Surrogate-model predictions

compound, space group, system, method, remark, result
tetragonal MnCoSn4(110) surface, "P4/mcc, no. 124", -, ML-r2SCAN meta-GGA, -, WF 4.34 eV
a-Al0.47Si0.44Sr0.09O1.675, -, -, an ML model of a learned potential, -, density (d) 2.69 g cm⁻³
monolayer PtSe2 on Al(111), -, -, ML-r2SCAN+rVV10 with HSE06 band edges, this method failed a lab check, electron Schottky barrier 0.83 eV
tetragonal Ti2IrAu, "P4/mmm, no. 123", -, ML-r2SCAN meta-GGA, -, compression modulus 189 GPa
a-As33Ga47Sb20, -, -, ML-r2SCAN+D3, a learned potential made the glass, energy of formation (E_form) -0.29 eV/atom
NaBSe2, I-42d, (102) surface, ML-r2SCAN meta-GGA, -, E_surf 0.27 J/m2
tetragonal NdZnAsO, "P4/nmm, no. 129", temperature: 300, ML-r2SCAN meta-GGA, -, "isotope-pure κ_ph at room temperature, averaged over directions (BTE, r2SCAN) 6.4 W/mK"
orthorhombic TiRhInNi, "Pmmm, no. 47", -, ML-r2SCAN meta-GGA, -, compression modulus 171 GPa
a-Al0.56Si0.21Ba0.2Sc0.03O1.505, -, -, ML-HSE06 hybrid DFT, a learned potential made the glass, estimated bandgap with tail states 5.26 eV
NiV2C2As2, P-3m1, -, ML-DFT (PBEsol), -, estimated E_g 0.00 eV
tetragonal cesium azide (110)/hexagonal tungsten carbide (10-10) junction, -, -, ML-r2SCAN+rVV10, this method failed a lab check, work of separation 0.36 J/m2
monoclinic CuVO2(SO4)·H2O(21-1) surface, "P21/c, no. 14", -, ML-r2SCAN meta-GGA, -, E_surf 0.39 J/m2